SrNiUSe₃ (strontium nickel uranium selenide) in Cmcm / ML-HSE06 / predicted band gap: 0.65 eV